Estimates for ideal, clean interfaces

Task: estimate the ML-estimated r2SCAN+rVV10 result for Pd(001)/IrO₂(100) (remark: this method has passed no lab check, and failed one on pairs that react).
Answer: ideal work of separation 2.49 J/m2